Rough figures, taken from calculations and perturbed at random.

Our approximate PBE0 estimate of the binding energy (($\mathrm{C_{Al}}$-$\mathrm{Ti_{Al}}$)[-1] formed from $\mathrm{C_{Al}}$[-1] + $\mathrm{Ti_{Al}}$[0], positive if bound) for C on Al's site next to Ti on Al's site in alpha-Al2O3 (R-3c) (remark: C_Al–Ti_Al(-1) has rearranged away from the named sites) is 1.15 eV.
Based on approximate HSE06 hybrid DFT, the binding energy (Fermi level at the valence band maximum, positive if bound) for a C-on-P substitution neighboring a Sn-on-In substitution in indium monophosphide is estimated at 0.51 eV.
This section concerns a Mg-on-In substitution neighboring a Mo-on-In substitution in c-diindium trioxide, whose binding energy (($\mathrm{Mg_{In}}$-$\mathrm{Mo_{In}}$)[+1] formed from $\mathrm{Mg_{In}}$[-1] + $\mathrm{Mo_{In}}$[+2], positive if bound) in approximate HSE06 hybrid DFT is about 0.9 eV.
For a Hf-on-Al substitution neighboring a Si-on-Al substitution in corundum (aluminum(III) oxide) (remark: Hf_Al–Si_Al(-4) can rearrange into a lower defect; some electrons of Hf_Al–Si_Al(-4) may be the host's own; some electrons of Si_Al(-3) may be the host's own), we find the approximate HSE06 hybrid DFT binding energy (($\mathrm{Hf_{Al}}$-$\mathrm{Si_{Al}}$)[-4] formed from $\mathrm{Hf_{Al}}$[-1] + $\mathrm{Si_{Al}}$[-3], positive if bound) to be about 2.1 eV.
What does approximate HSE06 hybrid DFT give for the binding energy (($\mathrm{Na_{Mg}}$-$\mathrm{V_{Mg}}$)[-2] formed from $\mathrm{Na_{Mg}}$[-1] + $\mathrm{V_{Mg}}$[-1], positive if bound) of Na on Mg's site next to a vacancy of Mg in MgO (Fm-3m)? -0.4 eV.
The approximate HSE06 hybrid DFT result for the binding energy (Fermi level at the host's own trapped hole's level, positive if bound) of Zn on Ga's site next to Zn on Ga's site in β-Ga2O3 (C2/m) (remark: the host may rearrange around Zn_Ga–Zn_Ga(+1)) is 0.72 eV.
If approximate PBE0 is used for a Hf-on-Al substitution neighboring an Al vacancy in sapphire (aluminum(III) oxide) (remark: v_Al can rearrange into a lower defect), the resulting binding energy (($\mathrm{Hf_{Al}}$-$\mathrm{V_{Al}}$)[-1] formed from $\mathrm{Hf_{Al}}$[+1] + $\mathrm{V_{Al}}$[-2], positive if bound) is 1.5 eV.
In the case of As on Si's site next to Zr on Si's site in α-quartz SiO2 (P3221), the binding energy (($\mathrm{As_{Si}}$-$\mathrm{Zr_{Si}}$)[+1] formed from $\mathrm{As_{Si}}$[+1] + $\mathrm{Zr_{Si}}$[0], positive if bound) from approximate PBE0 is 0.03 eV.
Entry for a Ca-on-Al substitution neighboring a Hf-on-Al substitution in sapphire (aluminum(III) oxide): approximate PBE0 binding energy (($\mathrm{Ca_{Al}}$-$\mathrm{Hf_{Al}}$)[+2] formed from $\mathrm{Ca_{Al}}$[+1] + $\mathrm{Hf_{Al}}$[+1], positive if bound) = 0.03 eV.
In the case of Be on In's site next to Zn on In's site in zinc-blende InP (F-43m), the binding energy (Fermi level in the middle of the gap, positive if bound) from approximate HSE06 hybrid DFT is about -0.4 eV.
Q: What is the approximate PBE0 binding energy (($\mathrm{S_{O}}$-$\mathrm{Zr_{Hf}}$)[+4] formed from $\mathrm{S_{O}}$[+4] + $\mathrm{Zr_{Hf}}$[0], positive if bound) for S on O's site next to Zr on Hf's site in monoclinic HfO2 (P21/c)? A: 0.15 eV.
For an O vacancy neighboring a H interstitial in monoclinic hafnium(IV) oxide, the binding energy (Fermi level at the conduction band minimum, positive if bound) expected from approximate HSE06 hybrid DFT is about 0.5 eV.
Density functional theory with approximate r2SCAN meta-GGA puts the binding energy (($\mathrm{Cl_{O}}$-$\mathrm{Zr_{Al}}$)[+1] formed from $\mathrm{Cl_{O}}$[+1] + $\mathrm{Zr_{Al}}$[0], positive if bound) for a Cl-on-O substitution neighboring a Zr-on-Al substitution in sapphire (aluminum(III) oxide) at 0.6 eV.
In the case of a N-on-S substitution neighboring a H interstitial in molybdenite (moly disulfide) (P6$_{3}$/mmc, No. 194), the binding energy (Fermi level at the valence band maximum, positive if bound) from approximate HSE06 hybrid DFT is about 2.92 eV.
The binding energy (($\mathrm{Be_{B}}$-$\mathrm{Mg_{B}}$)[0] formed from $\mathrm{Be_{B}}$[-1] + $\mathrm{Mg_{B}}$[+1], positive if bound) for Be on B's site next to Mg on B's site in BN (F-43m), according to approximate r2SCAN meta-GGA, is about 0.64 eV.
The short answer is that the approximate HSE06 hybrid DFT binding energy (($\mathrm{Y_{Hf}}$-$\mathrm{Y_{Hf}}$)[0] formed from $\mathrm{Y_{Hf}}$[0] + $\mathrm{Y_{Hf}}$[0], positive if bound) for an Y-on-Hf substitution neighboring an Y-on-Hf substitution in hafnon (hafnium(IV) silicate) is 0.52 eV.
Entry for substitutional Ga neighboring a Cr interstitial in elemental silicon: approximate r2SCAN meta-GGA binding energy (($\mathrm{Ga_{Si}}$-$\mathrm{Cr_{i}}$)[0] formed from $\mathrm{Ga_{Si}}$[-1] + $\mathrm{Cr_{i}}$[+1], positive if bound) = 0.24 eV.
